{"compound": "HfTaMo2C4", "space_group": "Pnnm", "system": "(010) surface", "method": "ML-RPBE", "RPBE ΔE_ads(*N) [eV]": -0.32}
{"compound": "ZnSn3O6", "space_group": "Ia-3", "method": "ML-DFT-r2SCAN", "free-carrier plasma frequency [eV]": 2.59}
{"compound": "single-layer GaSe/PtTe", "method": "ML-r²SCAN+rVV10", "unrelaxed work of separation W_sep [J/m²]": 0.28}
{"compound": "tetragonal ZnCN2(110) on a cubic NaF(100) substrate", "method": "ML-r²SCAN+rVV10 with HSE06 band edges", "valence band offset Ev(ZnCN2) − Ev(NaF) [eV]": 2.22}